amorphous SiO2/HfO2 with a mixed-oxide dipole layer (75% Tc, 25% Te) by ML-r2SCAN meta-GGA (remark: a learned potential made the glass; this method failed a lab check; the HfO2 is largely crystalline) => threshold shift -0.336 V
amorphous SiO2/HfO2 with an oxide layer of 50% U and 50% Y by ML-r2SCAN meta-GGA (remark: a learned potential made the glass; this method failed a lab check; the HfO2 is largely crystalline) => threshold shift -0.212 V